Estimated by a model fitted to DFT

estimated HSE06 gives B on Ge's site next to Na on Si's site in SiGe, ordered as zinc blende (the real alloy is random) (remark: shallow levels aren't counted) a thermodynamic -1/-2 level above the valence band of 0.65 eV.
estimated HSE06 gives a nearest-neighbor pair of a Te_O substitution and a Mg atom occupying an In site in bixbyite In2O3 (remark: shallow levels aren't counted) an energy of the +3/+1 transition above the valence band top of 1.33 eV.